Surrogate-model predictions

At the ML-r2SCAN+rVV10 level, KNdTe2(10-11) on top of Th2N2Te(103) shows an interfacial work of separation of 0.67 J m-2.
At the ML-r2SCAN+rVV10 level, ThNi2(10-11) on top of LaN(100) (remark: this method failed a lab check: work of separation) shows an interfacial work of separation of 1.77 J m-2.
According to ML-r2SCAN+rVV10, GaGeTe(0001) on top of AgLaOS(001) has an interfacial work of separation of 0.6 J m-2.
According to ML-r2SCAN+rVV10, Ti6Ge5(010) on top of AlB2-type YSi2(10-10) has an interfacial work of separation of 2.47 J m-2.
At the ML-r2SCAN+rVV10 level, P42/mnm IrO2(101) on Fm-3m Pt(111) shows an interfacial work of separation of 2.33 J m-2.
At the ML-r2SCAN+rVV10 level, ScPt3(111) on top of rhombohedral MoS2(0001) (remark: this method failed a lab check: work of separation) shows an interfacial work of separation of 1.33 J m-2.
According to ML-r2SCAN+rVV10, Pm-3m MgAg(110) on P6222 NbSi2(10-10) has an interfacial work of separation of 2.18 J m-2.
According to ML-r2SCAN+rVV10, ThSe(100) on top of HoTl(100) has an interfacial work of separation of 1.55 J m-2.
According to ML-r2SCAN+rVV10, Mo3Si(111) on top of Fe(100) has an interfacial work of separation of 4.17 J m-2.
At the ML-r2SCAN+rVV10 level, V3B2(100) on top of Ag(111) shows an interfacial work of separation of 2.81 J m-2.
According to ML-r2SCAN+rVV10, HfSi2(001) on top of BaTiF6(11-20) (remark: this method failed a lab check: work of separation) has an interfacial work of separation of 0.61 J m-2.
According to ML-r2SCAN+rVV10, HfO2(010) (Pbca) on top of Li2Se(111) has an interfacial work of separation of 0.88 J m-2.
According to ML-r2SCAN+rVV10, CoSi(110) on top of SrTa2O6(001) (remark: this method failed a lab check: work of separation) has an interfacial work of separation of 1.08 J m-2.
At the ML-r2SCAN+rVV10 level, FeAl3Si2(100) on top of ErAs(100) shows an interfacial work of separation of 1.3 J m-2.
At the ML-r2SCAN+rVV10 level, NdCd(100) on top of TaC(100) shows an interfacial work of separation of 2.19 J m-2.
According to ML-r2SCAN+rVV10, Pnnm Pd2B(101) on P63/mmc K3P(10-10) (remark: this method failed a lab check: work of separation) has an interfacial work of separation of 1.14 J m-2.
At the ML-r2SCAN+rVV10 level, Ba3SnO(110) on top of Mg(10-10) shows an interfacial work of separation of 0.84 J m-2.
At the ML-r2SCAN+rVV10 level, the interface between Cu(111) and Si-ended W5Si3-type Mo5Si3(110) (remark: this method has passed no lab check, and failed one on pairs that react) shows an interfacial work of separation of 3.12 J m-2.
According to ML-r2SCAN+rVV10, LaSn3(111) on top of Al(111) has an interfacial work of separation of 1.36 J m-2.
According to ML-r2SCAN+rVV10, P6322 Ni3N(0001) on Im-3m Nb(111) has an interfacial work of separation of 5.2 J m-2.
According to ML-r2SCAN+rVV10, P63/mmc AuSn(10-10) on Pm-3m Ti3AlN(100) has an interfacial work of separation of 2.14 J m-2.
At the ML-r2SCAN+rVV10 level, Li(110) on top of TaS2(0001) shows an interfacial work of separation of 2.56 J m-2.
According to ML-r2SCAN+rVV10, HfTe2(0001) on top of SrCaGe(001) (remark: this method failed a lab check: work of separation) has an interfacial work of separation of 0.78 J m-2.
According to ML-r2SCAN+rVV10, WN(10-12) on top of Ca2ZnN2(001) (remark: this method failed a lab check: work of separation) has an interfacial work of separation of 2.84 J m-2.
According to ML-r2SCAN+rVV10, the interface between La(111) and Al-ended γ-LiAlO2-type LiAlO2(101) (remark: this method failed a lab check: a work of adhesion's change between two substrates) has an interfacial work of separation of 2.17 J m-2.
At the ML-r2SCAN+rVV10 level, Ti2AlC(0001) on top of HfB12(110) shows an interfacial work of separation of 5.58 J m-2.
According to ML-r2SCAN+rVV10, F-43m BP(110) on R-3 CaMgC2O6(10-11) has an interfacial work of separation of 0.37 J m-2.
According to ML-r2SCAN+rVV10, AlF3(01-12) on top of Sr2TiO4(110) has an interfacial work of separation of 1.13 J m-2.
According to ML-r2SCAN+rVV10, Pt(111) on top of CuInTe2(110) (remark: this method failed a lab check: work of separation) has an interfacial work of separation of 1.98 J m-2.
According to ML-r2SCAN+rVV10, YScO3(110) on top of MgB9N(0001) has an interfacial work of separation of 2.11 J m-2.
According to ML-r2SCAN+rVV10, P63/mmc Zn(0001) on Pnma Ca2SiO4(100) (remark: this method failed a lab check: work of separation) has an interfacial work of separation of 0.8 J m-2.
According to ML-r2SCAN+rVV10, the interface between Be(0001) and antifluorite-type Li2O(110) (remark: this method failed a lab check: a work of adhesion's change between two substrates) has an interfacial work of separation of 1.62 J m-2.